Properties predicted by machine learning:

At the ML-r2SCAN+rVV10 level, orthorhombic P2RbS7ScSeSn in Cmc21 shows a hole effective mass of 2.27 mₑ.

According to ML-DFT (r2SCAN), a neutral In vacancy in YIn17Al6O36 in P1 (In-rich) has an E_form of 8.18 eV.

According to ML-DFT (r2SCAN), Y in dilute solid solution in hexagonal aluminium in P63/mmc has an impurity solution energy relative to its pure element of -0.69 eV.

At the ML-r2SCAN+rVV10 level, monoclinic Ag3CdSb8 in P21 (remark: without LO-TO splitting) shows a highest-frequency Γ mode without LO–TO splitting of 178 cm⁻¹.